Machine-learning estimates, not calculations

At the surrogate r²SCAN+rVV10 level, orthorhombic InPO4(010) covered by tetragonal Ir3Si(001) (remark: this method failed a lab check: work of separation) shows a work of separation of 1.66 J/m².
At the surrogate r²SCAN+rVV10 level, cubic SrTiO3(110) covered by zinc-blende BeTe(100) shows a work of separation of 1.43 J/m².
At the surrogate r²SCAN+rVV10 level, C49 ZrSi2(001) covered by hexagonal Ru(10-10) shows a work of separation of 4.49 J/m².
At the surrogate r²SCAN+rVV10 level, orthorhombic Pt2Ge3(100) covered by tetragonal Hf3Te2(001) shows a work of separation of 0.9 J/m².
At the surrogate r²SCAN+rVV10 level, hexagonal BaAg5(0001) covered by B2 TiRe(111) shows a work of separation of 2.75 J/m².
According to surrogate r²SCAN+rVV10, α-Po(100) covered by tetragonal Ni2B(110) has a work of separation of 2.35 J/m².
At the surrogate r²SCAN+rVV10 level, P4/mmm CoPt(001) on C2/c Ta2O5(100) (remark: this method failed a lab check: work of separation) shows a work of separation of 1.55 J/m².
According to surrogate r²SCAN+rVV10, P-3m1 PtSe2(0001) on Pm-3m BaNbO3(111) has a work of separation of 1.83 J/m².
At the surrogate r²SCAN+rVV10 level, orthorhombic BaSiN2(010) covered by cubic SrTiO3(110) shows a work of separation of 0.6 J/m².
At the surrogate r²SCAN+rVV10 level, orthorhombic RuSb2(101) covered by monoclinic NbAs2(20-1) (remark: this method failed a lab check: work of separation) shows a work of separation of 1.82 J/m².
At the surrogate r²SCAN+rVV10 level, P4/mmm TiAlN2(110) [rock salt (100)] on Fm-3m Au(111) shows a work of separation of 1.7 J/m².
According to surrogate r²SCAN+rVV10, cubic V3Sb(110) covered by delafossite PtCoO2(0001) has a work of separation of 7.07 J/m².